Calculated results with some random noise added

* α-GaN, complex of a missing N atom and S substituting for N: approximate HSE06 complex binding energy for (S<sub>N</sub>-v<sub>N</sub>) (q = 0) from S<sub>N</sub> (q = +1) + v<sub>N</sub> (q = -1) (isolated defects minus complex) 1.02 eV
* zinc-blende CdTe, complex of a missing Te atom and Na substituting for Cd: approximate HSE06 complex binding energy for (Na<sub>Cd</sub>-v<sub>Te</sub>) (q = -1) from Na<sub>Cd</sub> (q = -1) + v<sub>Te</sub> (q = 0) (isolated defects minus complex) 0.52 eV
* B1 MgO, complex of Na substituting for Mg and Ga substituting for Mg: approximate HSE06 complex binding energy for (Ga<sub>Mg</sub>-Na<sub>Mg</sub>) (q = 0) from Ga<sub>Mg</sub> (q = +1) + Na<sub>Mg</sub> (q = -1) (isolated defects minus complex) 0.36 eV
* zinc-blende InP (space group F-43m), complex of Mg substituting for In and Be substituting for In: approximate HSE06 complex binding energy for (Be<sub>In</sub>-Mg<sub>In</sub>) (q = 0) from Be<sub>In</sub> (q = -1) + Mg<sub>In</sub> (q = -1) + 2 h⁺ (isolated defects minus complex) 0.29 eV